Predictions of a model fitted to DFT (not calculations)

[ML-r2SCAN meta-GGA] Ti4AlC2S [P-6m2], (11-20) surface: energy of adsorption of NH₂ (r²SCAN meta-GGA) = -1.89 eV
[ML-HSE06 hybrid DFT] cubic IrSiO₄ [F4̄3m, #216], terbium incorporated on the iridium sublattice (remark: further charges may be stable; 4f levels left out): ε(−/0) − Ev = 0.78 eV
[ML-r2SCAN meta-GGA] YNiBC [P4/nmm]: estimated bandgap = 0.00 eV
[ML-r2SCAN meta-GGA] orthorhombic Fe₉CuGe₂Rh₄ [Cmcm, No. 63]: compression modulus = 189 GPa
[ML-r2SCAN meta-GGA] orthorhombic Ni₃Cu₁₃(011) [Amm2, No. 38]: vacuum work function = 4.66 eV
[ML-r²SCAN with HSE06's shift] a-Zr₀.₆₄La₀.₂₉Hf₀.₀₇O₁.₈₆ (remark: a learned potential made the glass; this method failed a lab check): estimated optical band gap Eg from the Tauc plot = 5.19 eV
[ML-r²SCAN+rVV10] LuS(100) deposited on ScPt(110) (remark: this method failed a lab check): work of separation = 1.69 J/m^2
[ML-r²SCAN+rVV10] amorphous silicon zinc zirconium oxynitride (Zn/(Si+Zn+Zr) = 0.21, Zr/(Si+Zn+Zr) = 0.08, N/(N+O) = 0.11) (remark: a learned potential made the glass): density ρ = 3.03 g/cc
[ML-r²SCAN+rVV10] orthorhombic Pb₂InGaTe₅ [Pna2₁, No. 33]: mh* = 0.70 m₀
[ML-r2SCAN meta-GGA] monoclinic CaGa₂Th₃O₁₀ [Cc, No. 9]: shear modulus = 71 GPa
[ML-r2SCAN meta-GGA] a-Al₀.₃₈Sr₀.₃₂Si₀.₃O₁.₄₉ (remark: a learned potential made the glass): ΔEf = -3.17 eV atom⁻¹
[ML-r²SCAN with HSE06's shift] a-La₀.₇Y₀.₁₉Al₀.₁₁O₁.₅ (remark: a learned potential made the glass; this method failed a lab check): estimated optical band gap Eg from the Tauc plot = 5.09 eV
[ML-r2SCAN meta-GGA] cubic Ni₆ZnAl [Fm3̄m, No. 225]: shear modulus = 90 GPa
[an ML model of a dielectric-dependent hybrid + spin-orbit coupling] PbGeO₃/PbTiO₃ heterojunction, (001) orientation, at the in-plane lattice constant of LaAl₀.₅Ga₀.₅O₃ (remark: this method failed a lab check): valence-band offset (PbGeO₃ minus PbTiO₃) = -0.41 eV
[ML-DFT-LDA] ThMn2Co3 [P6/mmm]: estimated bandgap = 0.00 eV
[ML-r²SCAN and r²SCAN+rVV10] monoclinic Ba₃Al₂Se₆ [C2/c, No. 15]: clamped-ion dielectric permittivity ε(∞) = 4.99
[ML-r2SCAN meta-GGA] a-Al₀.₅Ti₀.₂₉Hf₀.₂₁O₁.₇₅ (remark: a learned potential made the glass): static dielectric constant = 15.6
[ML-r2SCAN meta-GGA] tetragonal HfNbN₂ [P4/mmm, No. 123], Nb and Hf on each other's sites, charge: 0: total energy change on exchanging the positions of two nearby atoms = -0.29 eV
[ML-r²SCAN+rVV10] orthorhombic BiOF(013) [P2₁2₁2₁, No. 19]: γ_surf = 0.54 J/m^2
[ML-r²SCAN+rVV10] RuAl(110) on YTaO4(−111) (M′-fergusonite structure) (remark: this method failed a lab check): work of separation = 1.21 J/m^2
[ML-r²SCAN+rVV10 with HSE06 band edges] Ag(001) coating on CaWO₄(112): Schottky barrier height for electrons = 1.19 eV
[ML-r2SCAN meta-GGA] RuPoSe [Pca21], (010) surface: γ_surf = 0.76 J/m^2
[ML-r²SCAN+rVV10 with HSE06 band edges] ML ZrS₂ on a Mo(111) electrode (remark: this method failed a lab check): Schottky barrier height for electrons = 0.53 eV
[ML-r2SCAN meta-GGA] hexagonal Ta₃V₇Si₆ [P6̄2m, No. 189]: plasma energy ħω_p = 1.93 eV